I4/mcm CuAl2(101) on Fd-3m La2Hf2O7(110) by ML-r2SCAN+rVV10 with HSE06 band edges (remark: this method failed a lab check) => electron barrier 1.78 eV
cubic Al(110) on tetragonal AgGaTe₂(110) by ML-r2SCAN+rVV10 with HSE06 band edges (remark: this method failed a lab check) => electron barrier 0.48 eV
monoclinic TiO(201) on hexagonal Li₃As(0001) by ML-r2SCAN+rVV10 with HSE06 band edges (remark: this method failed a lab check) => electron barrier -0.14 eV
hexagonal TaB₂(101̄1) on monoclinic Ga₄GeO₈(201̄), coincidence cell 2 by ML-r2SCAN+rVV10 with HSE06 band edges (remark: this method failed a lab check) => electron barrier 0.03 eV
cubic ScPt(110) on rhombohedral Sr₂NI(101̄4) by ML-r2SCAN+rVV10 with HSE06 band edges (remark: this method failed a lab check) => electron barrier 0.88 eV
hexagonal Mg(101̄0) on tetragonal ZrSiO₄(110) by ML-r2SCAN+rVV10 with HSE06 band edges (remark: this method failed a lab check) => electron barrier 1.14 eV
tetragonal Pt₃Ge(112) on cubic NiO(100) by ML-r2SCAN+rVV10 with HSE06 band edges (remark: this method failed a lab check) => electron barrier 2.68 eV
tetragonal Ti₅Si₄(001) on tetragonal RuIn₃(100) by ML-r2SCAN+rVV10 with HSE06 band edges (remark: this method failed a lab check) => electron barrier 0.24 eV
tetragonal TiGa₃(001) on tetragonal MgF₂(110) by ML-r2SCAN+rVV10 with HSE06 band edges (remark: this method failed a lab check) => electron barrier 2.44 eV
Immm V3B4(001) on P-3c1 Mg4Ta2O9(0001) by ML-r2SCAN+rVV10 with HSE06 band edges (remark: this method failed a lab check) => electron barrier 0.69 eV
trigonal Co₂AlSi₂(112̄0) on orthorhombic Ag₂GeO₃(001) by ML-r2SCAN+rVV10 with HSE06 band edges (remark: this method failed a lab check) => electron barrier 0.03 eV
cubic La(111) on cubic CdF₂(111) by ML-r2SCAN+rVV10 with HSE06 band edges (remark: this method failed a lab check) => electron barrier 0.07 eV
cubic Pt(100) on tetragonal CaHCl(001) by ML-r2SCAN+rVV10 with HSE06 band edges (remark: this method failed a lab check) => electron barrier 2.55 eV
orthorhombic NiSi(001) on tetragonal InGaAs₂(100) [zincblende (110)] by ML-r2SCAN+rVV10 with HSE06 band edges (remark: this method failed a lab check) => electron barrier 0.10 eV
cubic Li(100) on hexagonal Si₃N₄(101̄0) by ML-r2SCAN+rVV10 with HSE06 band edges (remark: this method failed a lab check) => electron barrier 3.00 eV
Pm-3m TiRu(100) on F-43m ZnTe(110), fit 2 by ML-r2SCAN+rVV10 with HSE06 band edges (remark: this method failed a lab check) => electron barrier 1.00 eV
cubic Fe(110) on monoclinic GdNbO₄(010) by ML-r2SCAN+rVV10 with HSE06 band edges (remark: this method failed a lab check; 4f levels left out) => electron barrier 0.85 eV
P6/mmm LaGa2(10-12) on F-43m BAs(110) by ML-r2SCAN+rVV10 with HSE06 band edges (remark: this method failed a lab check) => electron barrier 1.37 eV
cubic HoTl(100) on rhombohedral InGaZnO₄(112̄0) by ML-r2SCAN+rVV10 with HSE06 band edges (remark: this method failed a lab check; 4f levels left out) => electron barrier -0.24 eV
orthorhombic NiGe(101) on tetragonal Ba₂ZnN₂(101) by ML-r2SCAN+rVV10 with HSE06 band edges (remark: this method failed a lab check) => electron barrier 0.25 eV
cubic Ti₃AlC(111) on rhombohedral Ba₃As₂O₈(0001) by ML-r2SCAN+rVV10 with HSE06 band edges (remark: this method failed a lab check) => electron barrier 0.98 eV
Fm-3m Pt(110) on Fddd BaAu2P4(001) by ML-r2SCAN+rVV10 with HSE06 band edges (remark: this method failed a lab check) => electron barrier 0.49 eV
Fm-3m Ir(100) on Pm-3m TlCl(100) by ML-r2SCAN+rVV10 with HSE06 band edges (remark: this method failed a lab check) => electron barrier 0.92 eV
orthorhombic ZrSi₂(021) on cubic Li₃Sb(111) by ML-r2SCAN+rVV10 with HSE06 band edges (remark: this method failed a lab check) => electron barrier 0.93 eV
trigonal PdTe₂(0001) on rhombohedral RhF₃(011̄2) by ML-r2SCAN+rVV10 with HSE06 band edges (remark: this method failed a lab check) => electron barrier 1.41 eV
P4/nmm ZrSiSe(001) on P4/mmm TlAlF4(001) by ML-r2SCAN+rVV10 with HSE06 band edges (remark: this method failed a lab check) => electron barrier 3.09 eV
cubic RuAl(110) on InSe(0001) [P6̄m2], coincidence cell 2 by ML-r2SCAN+rVV10 with HSE06 band edges (remark: this method failed a lab check) => electron barrier 0.22 eV
orthorhombic HfSi(210) on orthorhombic SrBi₂Ta₂O₉(100) by ML-r2SCAN+rVV10 with HSE06 band edges (remark: this method failed a lab check) => electron barrier 0.70 eV
P63/mmc Zr(10-11) on F-43m SiGe(110) by ML-r2SCAN+rVV10 with HSE06 band edges (remark: this method failed a lab check) => electron barrier 0.65 eV
hexagonal WN(101̄0) on orthorhombic SrSnO₃(001) by ML-r2SCAN+rVV10 with HSE06 band edges (remark: this method failed a lab check) => electron barrier 0.01 eV
Fm-3m TiC(100) on P2/c MgWO4(110) by ML-r2SCAN+rVV10 with HSE06 band edges (remark: this method failed a lab check) => electron barrier 0.96 eV
hexagonal Ti(0001) on cubic ZnGa₂O₄(100) by ML-r2SCAN+rVV10 with HSE06 band edges (remark: this method failed a lab check) => electron barrier 0.28 eV